Sn5InCo3(001) (#12) was studied in ML-r2SCAN, where its work function equals 4.23 eV. Within ML-PBEsol, Sn8TiLa4 (#25) is found to have a formation energy of -0.66 eV/atom. the junction between Bi0.5La0.5GaO3 and BaTi0.75Zr0.25O3 on a (001) La0.5Y0.5ScO3 substrate was studied in an ML model of a dielectric-dependent hybrid+SOC (remark: this method failed a lab check), where its electron barrier from the first layer into the second equals -1.22 eV. Within ML-r2SCAN+U, ZnBa2Ge2O7 (#113) (remark: without LO-TO splitting) is found to have a highest zone-center phonon of 824 cm-1. Within ML-RPBE, the (001) surface of Mn2Co2Ni2SnGe (Amm2) is found to have an adsorption energy of OH by RPBE of -0.12 eV. V2ZrBaO8 (#164) was studied in ML-r2SCANh, where its electronic permittivity equals 3.48. Within ML-r2SCAN+rVV10, Sr-terminated strontium molybdate(IV) (001) covered by rhenium(0001) (remark: this method failed a lab check) is found to have a work of separation of 1.38 J/m². Within ML-r2SCAN+rVV10 with HSE06 band edges, the bismuth(01-12)/gallium(II) sulfide monolayer junction (remark: this method failed a lab check) is found to have an electron barrier of 0.62 eV. A Te-on-N substitution (Te_N) in BaSi7N10 (#7) was studied in ML-r2SCAN with HSE06 band edges (remark: further charges may be stable), where its transition level above valence band (0/-1) equals 3.87 eV. Sn3IrLa5 (#193) was studied in ML-r2SCAN, where its estimated band gap equals 0.00 eV. Within an ML model of the study of adsorption in HSE06+D4 (starting from r2SCAN+rVV10's structures), the (110) surface of MgBa2Se3 (Imm2) is found to have an adsorption energy of O by HSE06+D4 of 1.26 eV. Within ML-r2SCAN on a learned potential's paths, F migration by the vacancy mechanism in MnF (Cmcm) (path: the easiest) is found to have a migration barrier of 0.53 eV. Within ML-r2SCAN with HSE06 band edges, palladium silicide deposited on O-terminated diamond(110) (remark: this method failed a lab check) is found to have an electron barrier of 3.62 eV. Within ML-r2SCAN, titanium silicon carbide deposited on gallium nitride (0001) is found to have an interface energy of -1.46 J/m². The (11-24) surface of ZrTaZn (P63/mmc) was studied in ML-r2SCAN, where its work function equals 3.89 eV. Within ML-r2SCAN, Mo3Ca on amorphous Al2O3 with 4.5 O/nm² between them (remark: a learned potential made the glass) is found to have a unrelaxed work of separation of 2.39 J/m². PbHf3O8(100) (#65) was studied in ML-r2SCAN+rVV10, where its ionization potential equals 7.29 eV. Within ML-PBE0, Mg3Al2O6 (R-3) (remark: without LO-TO splitting) is found to have a highest zone-center phonon of 809 cm-1. Sc2Si4S11 (#15) was studied in ML-HSEsol, where its formation energy equals -1.10 eV/atom. Within ML-r2SCAN, PaSm6O12(3-1-24) (#148) is found to have a surface energy of 0.97 J/m2. Within ML-r2SCAN, Sc2Ga2S (R-3m) is found to have a formation energy of -1.15 eV/atom. Within ML-r2SCAN with HSE06's shift, amorphous Al81La14Y5 oxynitride with 19% N (remark: a learned potential made the glass; this method failed a lab check) is found to have an estimated Tauc gap of 4.96 eV. Within an ML model of the study of adsorption in HSE06+D4 (starting from r2SCAN's structures), the (221) surface of Cs4Rb2Na3Sb3 (P-1) is found to have an adsorption energy of O by HSE06+D4 of -0.06 eV. The (010) surface of Al2Re4As (Pbam) was studied in ML-r2SCAN, where its surface energy equals 1.27 J/m2. Al4Sc8C4S9O(100) (#25) was studied in ML-r2SCAN, where its adsorption energy of H by r2SCAN equals -0.83 eV. Within ML-r2SCAN+rVV10, AgHgI3O9 (Pbca) is found to have a formation energy of -0.38 eV/atom. ordered Hg0.5Mg0.5Te (#33) was studied in ML-r2SCAN+rVV10 (remark: without LO-TO splitting), where its highest zone-center phonon equals 260 cm-1. the molybdenum disulfide (0001) (R3m)/copper indium sulfide (110) (I-42d) interface was studied in ML-r2SCAN+rVV10 with HSE06 band edges, where its valence offset (film less substrate) equals 0.02 eV. ZnAu2MgBa(100) (#119) was studied in ML-r2SCAN, where its work function equals 3.22 eV. Al2RuTc4Mo3(105) (#123) was studied in ML-PBEsol, where its work function equals 4.84 eV. Within ML-r2SCAN+rVV10, BeMgTe2 (#156) is found to have an electron effective mass of 0.42 m_e. ordered Sn0.7Ge0.3(111) (#1) was studied in ML-r2SCAN, where its surface energy equals 0.76 J/m2.